Machine-learning estimates, not calculations

When Sr(111)/orthorhombic perovskite-structured CaZrO3(001) is calculated with surrogate r2SCAN+rVV10 (remark: this method failed a lab check: a work of adhesion's change between two substrates), the work of separation is 0.8 J/m². We ran surrogate r2SCAN+rVV10 on NiSi2(111) on top of Sb(01-15) and found that its work of separation is 0.8 J/m².